Estimates, from a fitted model

Columns: ML-estimated heat conductivity [W/(m K)]; ML-estimated incompressibility [GPa]; ML-estimated Debye temperature [K]; ML-estimated energy of formation [eV per atom]
Ca2.958Mn0.003Al1.94Fe0.099Si2.4Ge0.6O12 | 5.8 170 774 -3.30
Rb3Cd2F7 | 1.88 47 274 -2.70
K2P2SF18 | 0.89 13 199 -2.61
Cd0.8Mg0.2Se | 2.88 52 188 -0.86
Nb0.9Ti0.1N | 21.5 300 557 -1.26
Gd2Se3O12 | 2.48 58 298 -1.79
VAg3Se4 | 0.75 24 148 -0.34
Ta0.94I0.06P0.83 | 7.6 190 378 -0.84
La5AlSi4O17 | 2.72 140 487 -3.63
As2Mg2Sr | 5.8 49 346 -1.08
Mg8SiSn3 | 3.84 45 385 -0.26
Al0.6B0.4N | 25.2 230 1054 -1.41
SrTm2Cd2P4 | 1.83 65 284 -1.07
Sc0.09Ga0.91N | 21.4 190 602 -0.81
NiPd2S5 | 6.4 66 297 -0.34
HoAgBr4 | 0.497 22 135 -1.61